The following values are all machine-learning estimates of the named functional's results, rather than calculations or measurements. Some random noise has been added.

The ML-r2SCAN+rVV10 relaxed work of separation (cost per unit area of detaching the film, with the impurity on the more favourable face) for the Ni(001)-on-RuO2(100) (rutile structure) interface carrying B impurities at 5.4e14 cm⁻² (remark: this method has passed no lab check, and failed one on pairs that react) is 2.8 J/m2.
Density functional theory with ML-HSE06 puts the defect-pair binding energy (all species neutral, positive for attraction) for an extra B atom between lattice sites with B substituting for Si as its nearest neighbour in ZrSiO4 (I41/amd) at 6.7 eV.
Here the pair binding energy (energy of the isolated neutral defects minus that of the neutral pair) for SiGe, ordered as zinc blende (the real alloy is random) containing the H interstitial and the Cu_i defect as nearest neighbours is given by ML-HSE06 as 1.4 eV.
For a single Be atom replacing C adjacent to Se at a site normally held by C in C (Fd-3m), the binding energy (neutral pair relative to its separate neutral parts, positive if bound) at the ML-HSE06 level of theory is about 6.81 eV.
According to ML-HSE06, the pair dissociation energy (energy needed to split the neutral pair into isolated neutral defects) for the Se_N substitutional defect and vanadium occupying one Al site side by side in wurtzite AlN equals -0.1 eV.
Modelling In2O3 (Ia-3) with the P_O substitutional defect sitting right next to P substituting for O (remark: all defects neutral) with ML-HSE06, one finds that the pairwise binding energy is 0.1 eV.
When one Li atom in place of a host Ge atom in the first coordination shell of the Bi_Ge substitutional defect in SiGe, ordered as zinc blende (the real alloy is random) is treated with ML-HSE06, the defect binding energy (pair and separate parts all uncharged, positive means bound) is 2.80 eV.
The short answer is that the ML-r2SCAN dopant segregation energy for Sc at an interstitial site at the boundary between Si(001) and a film of Y2Au (remark: an idealized interface) is -1.4 eV.
Within the ML-r2SCAN+rVV10 approximation, the relaxed film-substrate work of separation for W(110) bonded to Si-ended CoSi(111) (FeSi structure) with an amount of C equivalent to 0.86 ML in between (remark: this method has passed no lab check, and failed one on pairs that react) takes the value 3.2 J/m2.
With the ML-HSE06 functional, the defect binding energy (pair and separate parts all uncharged, positive means bound) for interstitial Sc and the Sb_Si substitutional defect in adjacent positions in the SiC (F-43m) lattice works out to 0.1 eV.
In the ML-r2SCAN+rVV10 description of Au(001) in contact with Pd2Si(11-21) (Fe2P structure) across an interface containing 4.7e14 S atoms per square centimetre (remark: this method has passed no lab check, and failed one on pairs that react), the work of separation is about 1.29 J/m².
Using ML-r2SCAN, we find that the relaxed separation energy per unit area for the Al(001)-on-LiF(001) (rock salt structure) interface carrying 1/3 ML of Zr (remark: not checked against measurements) is 0.7 J/m2.
Evaluating the interface segregation energy for the Cr interstitial at the interface that Si(001) forms with ZrAg (relaxed from COD 1509569) (remark: an idealized interface) with ML-r2SCAN gives -3.3 eV.
According to ML-r2SCAN+rVV10, the work of adhesion (energy per area to part the interface into relaxed surfaces, leaving the impurity where the energy is lower) for Zn(0001) in contact with C-ended tungsten carbide-type WC(0001) across an interface containing N impurities at 1.4e15 cm⁻² (remark: this method has passed no lab check, and failed one on pairs that react) equals 1.9 J/m².
Here the neutral complex binding energy for In0.5Ga0.5As, with In and Ga in alternate (001) planes (the real alloy is mostly random) containing C substituting for As and a single O interstitial as nearest neighbours is given by ML-HSE06 as 0.6 eV.
At the ML-HSE06 level, the pairing energy (isolated neutral defects minus neutral pair, positive if bound) for a single As atom replacing O as a nearest neighbour of the Cr-on-Ti substitution in rutile TiO2 is 0.5 eV.
